Neural-network predictions.

crystal  space group  method  average electron effective mass [mₑ]
YInGa₂Br₆  R3  ML-r2SCAN+rVV10  1.56
C36H34CoN2O6  P-1  ML-r2SCAN+rVV10  8.2